Crystal, Functional, Remark, Predicted Tauc gap [eV]
non-crystalline Ge37As9Te54, ML-r2SCAN with HSE06's shift, a learned potential made the glass; this method failed a lab check, 0.45
non-crystalline Si0.71B0.29O1.026N0.553, ML-r2SCAN with HSE06's shift, a learned potential made the glass; this method failed a lab check, 5.38
amorphous Si70C16P14 oxide, ML-r2SCAN with HSE06's shift, a learned potential made the glass; this method failed a lab check, 7.46
non-crystalline Ge9Te44Se47, ML-r2SCAN with HSE06's shift, a learned potential made the glass; this method failed a lab check, 0.86
non-crystalline 25.2Ta2O5-45.2SiO2-25.8ZrO2-3.9Al2O3 (mol%), ML-r2SCAN with HSE06's shift, a learned potential made the glass; this method failed a lab check, 5.07
amorphous Sb32Si34Se34, ML-r2SCAN with HSE06's shift, a learned potential made the glass; this method failed a lab check, 0.84
amorphous Sb24Y8Te45In23, ML-r2SCAN with HSE06's shift, a learned potential made the glass; this method failed a lab check, 0.68
amorphous Ge12Si10Te37Se41, ML-r2SCAN with HSE06's shift, a learned potential made the glass; this method failed a lab check, 0.99
amorphous Zr40La31Cu29 oxide, ML-r2SCAN with HSE06's shift, a learned potential made the glass; this method failed a lab check, 4.23
non-crystalline Ti15Ga31Se25S29, ML-r2SCAN with HSE06's shift, a learned potential made the glass; this method failed a lab check, 1.80
non-crystalline 48HfO2-29SiO2-20SrO-3ZrO2 (mol%), ML-r2SCAN with HSE06's shift, a learned potential made the glass; this method failed a lab check, 5.79
non-crystalline Ge10Si8S45Te37, ML-r2SCAN with HSE06's shift, a learned potential made the glass; this method failed a lab check, 0.92
non-crystalline 71B2O3-29Y2O3 (mol%), ML-r2SCAN with HSE06's shift, a learned potential made the glass; this method failed a lab check, 6.72
amorphous Cr67Ti33 oxide, ML-r2SCAN with HSE06's shift, a learned potential made the glass; this method failed a lab check, 3.75
non-crystalline 26.9Ga2O3-22.4Al2O3-26.9ZrO2-23.9TiO2 (mol%), ML-r2SCAN with HSE06's shift, a learned potential made the glass; this method failed a lab check, 4.48
non-crystalline 63Bi2O3-24Ga2O3-13Al2O3 (mol%), ML-r2SCAN with HSE06's shift, a learned potential made the glass; this method failed a lab check, 3.30
non-crystalline Hf0.85La0.09Al0.06O0.903N0.681, ML-r2SCAN with HSE06's shift, a learned potential made the glass; this method failed a lab check, 3.40
non-crystalline 66WO3-29.3SrO-4.7P2O5 (mol%), ML-r2SCAN with HSE06's shift, a learned potential made the glass; this method failed a lab check, 4.49
non-crystalline 87Nb2O5-7Ta2O5-6Y2O3 (mol%), ML-r2SCAN with HSE06's shift, a learned potential made the glass; this method failed a lab check, 4.19
non-crystalline 55GeO2-39ZnO-6SiO2 (mol%), ML-r2SCAN with HSE06's shift, a learned potential made the glass; this method failed a lab check, 3.61
non-crystalline 85.1TeO2-11.5Nb2O5-3.4Ta2O5 (mol%), ML-r2SCAN with HSE06's shift, a learned potential made the glass; this method failed a lab check, 3.58
amorphous Bi62Lu38 oxide, ML-r2SCAN with HSE06's shift, a learned potential made the glass; this method failed a lab check, 3.22
amorphous Si23Ge21Se47S9, ML-r2SCAN with HSE06's shift, a learned potential made the glass; this method failed a lab check, 1.58
non-crystalline Ga34Sb12Te37Se17, ML-r2SCAN with HSE06's shift, a learned potential made the glass; this method failed a lab check, 1.02
non-crystalline 44.9In2O3-42SiO2-13ZrO2 (mol%), ML-r2SCAN with HSE06's shift, a learned potential made the glass; this method failed a lab check, 3.30
non-crystalline Zr0.89La0.11O0.932N0.675, ML-r2SCAN with HSE06's shift, a learned potential made the glass; this method failed a lab check, 3.12
amorphous Zn89Sn6Ta5 oxide, ML-r2SCAN with HSE06's shift, a learned potential made the glass; this method failed a lab check, 2.43
non-crystalline Al0.84Hf0.16O0.944N0.424, ML-r2SCAN with HSE06's shift, a learned potential made the glass; this method failed a lab check, 4.45
non-crystalline Ge33Se51Sb16, ML-r2SCAN with HSE06's shift, a learned potential made the glass; this method failed a lab check, 1.02
amorphous Al70La26Ca4 oxide, ML-r2SCAN with HSE06's shift, a learned potential made the glass; this method failed a lab check, 6.04
non-crystalline 65.2GeO2-24.3ZrO2-10.5La2O3 (mol%), ML-r2SCAN with HSE06's shift, a learned potential made the glass; this method failed a lab check, 5.09
non-crystalline Sn52Te48, ML-r2SCAN with HSE06's shift, a learned potential made the glass; this method failed a lab check, 0.38